Estimates for ideal, clean interfaces

When I4/mcm Co2B(211) on P-3m1 HfS2(0001) is calculated with ML-r2SCAN+rVV10 (remark: this method failed a lab check: work of separation), the work of separation is 0.86 J/m².